Please note that all values here are machine-learned estimates of the indicated method's results, not actual calculations or measurements. Some random noise has been added.

What does ML-r2SCAN give for the relaxed adhesion energy (work per area to split the interface, minimized over which surface keeps the impurity) of the interface between Ru(0001) and rock salt-type NbC(001) containing 0.59 ML of O (remark: not checked against measurements)? 1.3 J/m2.
The ML-r2SCAN result for the minimum segregation energy (interface minus semiconductor interior, at the most favourable site) of an extra Mn atom between lattice sites sitting between the amorphous Sc0.9Hf0.1O1.55 film and the Si(001) surface (remark: an idealized interface; a learned potential made the glass) is about 0.0 eV.
The ML-HSE06 number for the complex binding energy (sum of the two neutral formation energies minus that of the neutral pair) of a pair of adjacent defects in SiGe, ordered as zinc blende (the real alloy is random) comprising an interstitial Au atom and Zr substituting for Ge is 3.23 eV.
The ML-HSE06 functional places the defect-defect binding energy for zinc-blende ZnS containing a single Ru interstitial and N at an interstitial site as nearest neighbours (remark: all defects neutral) at about 3.71 eV.
We consider the Al(001)/ReB2(10-10) (rhenium diboride structure) stack with a sheet density of 4.6e14 Mg atoms per cm² between the layers (remark: this method has passed no lab check, and failed one on pairs that react), for which the ML-r2SCAN+rVV10 relaxed film-substrate work of separation is about 2.50 J/m².
Result for fluorite-type SrF2(111) coated with Pt(001), with H at 4.3 atoms per nm² at the boundary (remark: this method failed a lab check: a work of adhesion's change between two substrates), ML-r2SCAN+rVV10 level, separation energy per unit area (after relaxation, impurity kept on the side that minimizes the energy): 0.4 J/m2.
The defect-defect binding energy for a single Mn adatom as a nearest neighbour of an adsorbed Ti atom in monolayer MoSe2 (remark: all defects neutral), according to ML-HSE06, is 2.38 eV.
For interstitial Pt placed at the Ti3Cu4-on-Ge(001) interface (remark: an idealized interface), we find the ML-r2SCAN interface segregation energy (referenced to the dopant inside the semiconductor, negative if the best interface site attracts it) to be -3.1 eV.
The relaxed work of separation (cost per unit area of detaching the film, with the impurity on the more favourable face) for a film of Ag(001) on ZrO2(100) (polar orthorhombic hafnia structure) with 13.6 S atoms per square nanometre at the interface (remark: not checked against measurements), according to ML-r2SCAN, is 0.1 J/m2.
In the ML-HSE06 description of a vacancy decorated with two Bi on adjacent substitutional sites in silicon, the cluster binding energy (isolated neutral vacancy and dopants minus the neutral cluster) is 3.8 eV.
Here the complex binding energy (sum of the two neutral formation energies minus that of the neutral pair) for zinc-blende AlAs with the C-on-As substitution sitting right next to Cu at an interstitial site is given by ML-HSE06 as 1.5 eV.
In the ML-r2SCAN description of a film of Cd(0001) on B-ended aluminium diboride-type NbB2(0001) with 0.71 ML of C at the interface (remark: not checked against measurements), the relaxed adhesion energy (work per area to split the interface, minimized over which surface keeps the impurity) is 0.3 J/m2.
